Machine-learning estimates, not calculations

Formula & Method & Remark & Work of separation (WoS) [J/m²] \\
\hline
RuO2(101)/TiO2(101) [P4_2/mnm] & ML-predicted r2SCAN+rVV10 & this method failed a lab check: work of separation & 2.98 \\
I4/mmm NbPd3(112) on Cmc21 Mg2PN3(100) & ML-predicted r2SCAN+rVV10 & this method failed a lab check: work of separation & 1.98 \\
Zr5Si3(10-10)/AlGaN2(100) [wurtzite (11-20)] & ML-predicted r2SCAN+rVV10 & this method failed a lab check: work of separation & 3.02 \\
Y2BiO2(001)/ZrW2(110) & ML-predicted r2SCAN+rVV10 & - & 3.1 \\